* Ba₂Pt₃Zn₂ (space group #63): ML-r2SCAN visible light transmittance of a 10 nm film 32.5 %
* LaSc₅Ca₄ (space group #152): ML-r2SCAN visible light transmittance of a 10 nm film 39.0 %
* Zr2Si3SO2 (space group P321): ML-r2SCAN visible light transmittance of a 10 nm film 30.6 %
* Mn₂Al₃Si₃ (space group #14): ML-r2SCAN visible light transmittance of a 10 nm film 19.6 %
* Sr₄AgZr₃Si₁₂ (space group #229): ML-r2SCAN visible light transmittance of a 10 nm film 23.6 %
* CoNi₁₅Zn₄ (space group #123): ML-r2SCAN visible light transmittance of a 10 nm film 21.8 %
* Ag2Al (space group P-62m): ML-r2SCAN visible light transmittance of a 10 nm film 19.2 %
* LaZrSb (space group #129): ML-r2SCAN+rVV10 visible light transmittance of a 10 nm film 33.3 %
* YAlCdCu₂Au₂ (space group #166): ML-r2SCAN visible light transmittance of a 10 nm film 37.7 %
* Rb₈SiP₂ (space group #14): ML-r2SCAN visible light transmittance of a 10 nm film 68.9 %
* LuGeHf (space group #63): ML-r2SCAN visible light transmittance of a 10 nm film 27.6 %
* Y₂PdGe₃ (space group #69): ML-r2SCAN visible light transmittance of a 10 nm film 22.6 %